| Formula | Space group | System | Functional | Remark | Result |
|---|---|---|---|---|---|
| Cr2 Mn1 V1 | F-43m | - | ML-DFT (r2SCAN) | - | formation energy -0.04 eV atom⁻¹ |
| Li1 S3 Sr1 Y1 | C2/m | Li_i, growth conditions most conducive to defect formation | ML-r2SCAN+rVV10 with HSE06 band edges | further charges may be stable | formation energy (E_F = E_g/2) -0.72 eV |
| Na2ZnSiGeS6 | P-1 | Ge vacancy, in the growth that favours it most | ML-r2SCAN+rVV10 with HSE06 band edges | further charges may be stable | formation energy (E_F = E_g/2) 1.81 eV |
| Mg(10-10) (P6_3/mmc)/BAs(110) (F-43m) stack | - | - | ML-r2SCAN+rVV10 | this method failed a lab check | separation work 1.52 J m-2 |
| In0.3125Ga0.6875As/In0.5625Al0.4375As0.6875Sb0.3125 on InP(001) | - | - | ML-HSE06+SOC | this method failed a lab check | conduction band lineup (In0.5625Al0.4375As0.6875Sb0.3125 measured from In0.3125Ga0.6875As) 0.51 eV |
| Co4 Fe1 Ge4 Ni1 | Cmm2 | - | ML-DFT (r2SCAN) | - | bulk elastic modulus 167 GPa |
| C1 Ga7 Mo24 N32 | Cm | (010) surface | ML-DFT (r2SCAN) | - | surface energy γ 2.25 J m-2 |
| Ti2C(110) (Fd-3m) contact on ZrCoBi(110) (F-43m) | - | - | ML-r2SCAN+rVV10 with HSE06 band edges | this method failed a lab check | n-type SBH 0.52 eV |
| glassy Ge0.95Ta0.05O1.654N0.247 | - | - | an ML model of a learned potential | - | mass density (ρ) 3.69 g/cm3 |
| Ga1 Rh6 Sc1 Zn4 | R3 | (0001) surface | ML-DFT (r2SCAN) | - | E_vac − E_F 4.66 eV |
| Zr2Pd/ZnTe(110) | - | - | ML-DFT (r2SCAN) | - | interfacial energy σ 0.24 J m-2 |
| Li2 O2 | P-62m | for T = 300 K | ML-DFT (r2SCAN) | - | lattice thermal conductivity κ_pure of isotopically pure material 7.0 W m⁻¹ K⁻¹ |
| KNaAgCl3 | P21/m | - | ML-r2SCAN+rVV10 | - | m_h 3.9 mₑ |
| MgSe/InxAl1−xP (x = 0.875) heterojunction (substrate: In0.5Ga0.5As(001)) | - | - | ML-HSE06+SOC | this method failed a lab check | valence band lineup (MgSe measured from In0.875Al0.125P) -1.34 eV |
| Ca1 S3 Si1 | C2/m | - | ML-DFT (r2SCAN) | - | m_h 1.39 mₑ |
| glassy W0.73Zr0.23B0.04O2.108N0.401 | - | - | ML-r2SCAN+rVV10 | a learned potential made the glass | mass density (ρ) 6.09 g/cm3 |
| Cd1 Cl5 Rb1 Tl2 | Immm | - | ML-hybrid DFT (HSE06) | - | predicted band gap 4.04 eV |
| LaPd5/CdS(000-1) | - | - | ML-DFT (r2SCAN) | - | interfacial energy σ -0.44 J m-2 |
| ScN(100) (Fm-3m)/HfSiO4(100) (I4_1/amd) heterojunction | - | - | ML-r2SCAN+rVV10 with HSE06 band edges | - | valence band lineup (ScN measured from HfSiO4) 3.88 eV |
| Bi1 In1 S6 Y2 | Ibca | - | ML-DFT (r2SCAN) | without LO-TO splitting | ω_max(Γ) 324 1/cm |
| LiH16C25N5O8 | Cc | - | ML-r2SCAN+rVV10 | - | m_h 12.2 mₑ |
| PVO5 | Pnma | neutral O vacancy, O-rich | ML-DFT (r2SCAN) | - | defect formation energy 2.29 eV |
| Cu4 O3 Zn1 | P2/m | - | ML-DFT (r2SCAN) | - | ρ(300 K) 45.5 μΩ cm |
| C2 Er2 Se1 | C2/c | - | ML-DFT (r2SCAN) | - | formation energy -1.10 eV atom⁻¹ |